Surrogate-model predictions

| formula | symmetry | system | theory | binding energy of the pair in charge state +2 [eV] |
|---|---|---|---|---|
| monoclinic HfO2 | P21/c | Mg at a site normally held by Hf with a single Ni interstitial as its nearest neighbour | ML-predicted HSE06 | 1.3 |